GaOF(131) surface [Fddd], from the bulk band edges by ML-HSE06 hybrid DFT -> ionisation energy 9.84 eV